A fitted model's guesses for known or invented materials

Bi3ScO6 [Ia-3] by ML-hybrid DFT (HSE06) => predicted E<sub>g</sub>^SOC 2.8 eV